{"formula": "LaMgSn₂", "sg": "No. 191", "xc": "ML-r2SCAN, from the Fermi surface", "average plasma frequency [eV]": 3.83}
{"formula": "Sc7BN8", "sg": "Cm", "case": "C on N's site", "xc": "ML-DFT-HSE06", "remark": "further charges may be stable", "charge-state transition level (0/1-) referenced to the VBM [eV]": 0.64}
{"formula": "Ga₄SnSb₂Te", "sg": "No. 121", "xc": "ML-DFT-HSE06", "predicted bandgap energy [eV]": 0.77}
{"formula": "Sr₃Ga₂O₆", "sg": "No. 167", "case": "300 K", "xc": "ML-r2SCAN+U", "isotopically pure lattice thermal conductivity [W/m-K]": 1.88}
{"formula": "LaMg₂Ag", "sg": "No. 63", "case": "(100) face", "xc": "ML-DFT-r2SCAN", "work function Φ [eV]": 3.20}
{"formula": "La₀.₅Bi₀.₅Sc₀.₅In₀.₅O₃–K₀.₅Ag₀.₅NbO₃ heterointerface, strained to Ba₀.₅Sr₀.₅Hf₀.₇₅Ti₀.₂₅O₃ (001)", "xc": "an ML model of a dielectric-dependent hybrid+SOC", "remark": "this method failed a lab check", "VBM of La₀.₅Bi₀.₅Sc₀.₅In₀.₅O₃ relative to K₀.₅Ag₀.₅NbO₃ [eV]": 0.30}
{"formula": "amorphous Ge₅₁Sb₁₃Se₅S₃₁", "xc": "an ML model of a learned potential", "ρ_mass [g/cm3]": 4.29}
{"formula": "Hf₃Bi₂As", "sg": "No. 63", "case": "(131) face", "xc": "ML-RPBE", "H adsorption energy (RPBE) [eV]": -0.86}
{"formula": "NaTaO3/BiSc0.75In0.25O3 on AgTa0.25Sb0.75O3(001)", "xc": "an ML model of a dielectric-dependent hybrid+SOC", "remark": "this method failed a lab check", "CBM of BiSc₀.₇₅In₀.₂₅O₃ relative to NaTaO₃ [eV]": 0.32}
{"formula": "cubic InAs(110) with a monoclinic Cu₂SiS₃(010) overlayer", "xc": "ML-r2SCAN+rVV10 with HSE06 band edges", "VBM of Cu₂SiS₃ relative to InAs [eV]": -0.23}
{"formula": "Zr₅Bi₃B", "sg": "No. 193", "xc": "ML-DFT-r2SCAN", "predicted bandgap energy [eV]": 0.00}
{"formula": "Si–a-Hf₀.₉Dy₀.₁O₁.₁₉N₀.₅₁ interface", "xc": "ML-r2SCAN with hybrid band edges", "remark": "a learned potential made the glass; this method failed a lab check; 4f levels left out", "electron barrier height [eV]": 1.05}
{"formula": "Hf₇Zr₂Sc₄N₇", "sg": "No. 164", "xc": "ML-DFT-HSE06", "predicted bandgap energy [eV]": 0.00}
{"formula": "amorphous 60.6SrO·33GeO₂·6.4Y₂O₃", "xc": "ML-DFT-HSE06", "remark": "a learned potential made the glass", "predicted bandgap with tail states [eV]": 4.56}
{"formula": "Ta₂Se contact to 1L ZrS₂", "xc": "ML-r2SCAN+rVV10", "work of separation without relaxation [J/m^2]": 0.43}
{"formula": "InAsTe₃", "sg": "No. 156", "xc": "ML-DFT-r2SCAN", "bulk modulus B [GPa]": 23.9}
{"formula": "Gd2Mg2O5", "sg": "R-3m", "case": "(0001) surface", "xc": "ML-DFT-r2SCAN", "surface energy [J/m^2]": 0.55}
{"formula": "Cu₂GaCoTe₄", "sg": "No. 82", "xc": "ML-DD-RSH-CAM with spin-orbit coupling", "predicted bandgap energy [eV]": 0.96}
{"formula": "CdH2", "sg": "P41212", "case": "(201) surface", "xc": "ML-DFT-r2SCAN", "surface energy [J/m^2]": 0.31}
{"formula": "ordered Si₀.₅Ge₁.₅Cu", "sg": "No. 123", "xc": "ML-DFT-r2SCAN", "shear modulus μ [GPa]": 32.9}
{"formula": "Ba₂CuTeO₆", "sg": "No. 225", "case": "(100) face, from the bulk band edges", "xc": "ML-DFT-r2SCAN", "IP [eV]": 3.54}
{"formula": "KCa₃Ni₃Sc(P₂O₇)₄", "sg": "No. 3", "xc": "ML-HSEsol", "predicted bandgap energy [eV]": 5.66}
{"formula": "Sc₂IrPd", "sg": "No. 123", "xc": "ML-DFT-r2SCAN", "formation energy per atom [eV per atom]": -1.04}
{"formula": "Cs3Y2I9", "sg": "P-3m1", "case": "Y on I's site", "xc": "ML-r2SCAN with HSE06 band edges", "remark": "further charges may be stable", "charge-state transition level (0/1-) referenced to the VBM [eV]": 3.14}